Estimates, from a fitted model

For each compound: ML-estimated band gap [electron volts]; ML-estimated Debye temperature [K]
BInO₈P₀.₁V₁.₉, 2.99, 411
V₁.₉₄Ni₀.₈₅P₀.₀₆Se₄, 0.32, 270
Cd0.01In0.97Te0.03As0.99, 0.53, 238
Li0.5GePb1.645Eu0.105S4, 1.97, 202
Ag₃VSe₄, 1.06, 148
Ag₃DyCs₂Te₄, 1.55, 143
Hf₂InSr₃O₉, 4.91, 440
Nd0.76Sr0.24PdO2, 1.44, 355
Ba₂MgO₇Zr₂, 4.74, 500
VZn₂SmO₆, 2.87, 398
AgIn₀.₈₅Ga₀.₁₅Te₂, 1.04, 160
SnAgInS₄, 1.57, 228
Cs₂AgBi₀.₆Sb₀.₄Br₆, 2.15, 138
Bi₃IO₄, 2.30, 190
Bi0.5Sb1.5Se3 (Pnma), 0.97, 173
Dy₂Si₂S₇, 3.05, 288
CoTiLi₄O₅, 2.37, 626
Na₀.₀₈K₀.₉₂Sb, 0.86, 159
Eu₂S₃, 1.69, 264
ErGa₃S₆, 2.82, 286
AgInSi₃S₈, 2.69, 256
Rb3P4Se16Ag9, 1.98, 157
Ag₂Ga₂Tb₂S₃Cl₈, 3.21, 197
K2CaSnTe4, 1.49, 147